- amorphous Ge30Sb9Ag8Te53: ML-r2SCAN+rVV10 (remark: a learned potential made the glass) density 5.88 g/cm³
- orthorhombic As1 Cl1 Si1 (space group Pca2₁): ML-r2SCAN static dielectric constant 6.35
- glassy silicon boron oxynitride (B/(Si+B) = 0.16, N/(N+O) = 0.5): ML-r2SCAN+rVV10 (remark: a learned potential made the glass) Young's modulus 146 GPa
- Zr₃Ca gate electrode on Al₂O₃: ML-r2SCAN (remark: a learned potential made the glass; this method failed a lab check) effective work function 3.30 eV
- monoclinic As1 O3 Sb1 (space group P2₁/c), carbon at the antimony position (C_Sb), under the most favorable growth conditions for the defect: ML-r2SCAN+rVV10 with HSE06 band edges (remark: further charges may be stable) formation energy with Fermi level in mid gap 2.99 eV
- orthorhombic Al6 In1 O2 Pd6 (space group Amm2): ML-r2SCAN shear modulus 51 GPa
- orthorhombic Cs2 H6 Rb1 Y1 (space group Amm2): ML-r2SCAN predicted band gap 2.85 eV
- cubic Bi1 Cs1 Mg1 (space group P2₁3): ML-r2SCAN bulk modulus 17.9 GPa
- glassy As₀.₁₂Se₀.₈₈: ML-HSE06 (remark: a learned potential made the glass) predicted gap without tail states 2.17 eV
- HfTa2NbAsO12 (space group C2/c): ML-r2SCAN electronic permittivity by r2SCAN 4.72
- cubic iridium (space group Fm3̄m), dilute limit of Ge doping: ML-r2SCAN heat of solution from its element 0.46 eV
- CoAl(110) on NbO(110) (niobium monoxide structure): ML-r2SCAN+rVV10 (remark: this method failed a lab check) work of separation 3.03 J/m²
- orthorhombic Ca1 Ni1 O2 (space group Pnnm): ML-r2SCAN+U bulk modulus 141 GPa
- monoclinic Hf4 N6 Y1 (space group C2/m): ML-r2SCAN formation energy -1.89 eV/atom
- MgS/In₀.₀₆₂₅Al₀.₀₆₂₅Ga₀.₈₇₅As, strained to Al₀.₀₆₂₅Ga₀.₉₃₇₅As (001): ML-HSE06 + SOC (remark: this method failed a lab check) hole barrier from the first layer into the second -2.42 eV
- rhombohedral Ce1 Na1 S2 (space group R3̄m): ML-HSE06 predicted band gap 2.91 eV